ML estimates for real and hypothetical materials (not calculations):

When rubidium silver thorium oxide (RbAgThO3) (Cmcm) is calculated with ML-r²SCAN+SOC, the r²SCAN energy gap with spin-orbit interaction is 2.89 eV.